To the reader: each result here is what a machine-learned model estimates the named functional would give, not a calculation or measurement. Some random noise has been added.

With the surrogate HSE06 functional, the pair binding energy for neutral pair from neutral constituents (energy released on pairing) for Bi on As's site next to interstitial Li in zinc-blende GaAs (F-43m) works out to 0.3 eV.
The pair binding energy for neutral pair from neutral constituents (> 0 is attractive) that surrogate HSE06 assigns to the Mn–Pt complex (MnSi–PtGe) in zinc-blende SiGe (F-43m, cubic, an ordered alloy) is about 0.6 eV.
Turning to the Ir (001)/ZnO (10-10) interface after the addition of H at a dose of 4.0e14 cm^-2 (remark: this method failed a lab check: a work of adhesion's change between two substrates), the surrogate r2SCAN+rVV10 relaxed work of adhesion amounts to about 1.66 J m⁻².
With exchange and correlation described by surrogate r2SCAN, the work of separation (relaxed separated slabs minus the joined interface, per unit area, with the impurity on its preferred side) for a layer of Cu (111) on a substrate of baddeleyite-structured ZrO2 (-111) with 11.3 atoms of B per square nanometre sandwiched between them (remark: not checked against measurements) is 0.89 J m⁻².
The surrogate r2SCAN value of the minimum segregation energy (interface minus semiconductor interior, at the most favourable site) for substitutional B on the Si site at the boundary between SiGe (001) and a film of Ti0.6Zn0.4O1.6 (remark: an idealized interface; a learned potential made the glass) is -0.51 eV.
According to surrogate r2SCAN, the relaxed work of separation for Au (001) deposited over an amount of O equivalent to 0.40 ML on CoSi (110) (remark: not checked against measurements) equals 0.8 J m⁻².
We consider the Bi (0001)/Ta-terminated Ta2AlC (0001) junction incorporating 6.5 atoms/nm² of Cl (remark: this method has passed no lab check, and failed one on pairs that react), for which the surrogate r2SCAN+rVV10 relaxed work of separation (impurity left on the energetically preferred surface) is about 0.2 J m⁻².
Going by surrogate HSE06, the neutral-state binding energy for the nearest-neighbour pair of an added H atom on top of the layer and an adsorbed N atom in 1L-WSe2 should be about 1.4 eV.
For reference, the surrogate HSE06 complex binding energy (energy cost of separating the pair) for neutral defects for an In–Br defect pair (In_Si–Br_Si) in zinc blende SiGe (ordered alloy phase) is 1.3 eV.
In surrogate HSE06, the E_bind for neutral defects (> 0 is attractive) associated with the Zn–Cu complex (Zn_Ge–Cu_i) in zinc-blende Si0.5Ge0.5 (F-43m, No. 216, compositionally ordered alloy) is 1.5 eV.
The value we adopt for the surrogate HSE06 association energy (positive means attraction) for neutral defects of the bismuth–silver complex (Bi_{O}–Agᵢ) in rock-salt MgO is 5.61 eV.
Note on the N(O)–Co(Ti) center in anatase titanium dioxide (I41/amd): binding energy (positive if they attract) (between neutral defects) with surrogate HSE06 is 0.26 eV.
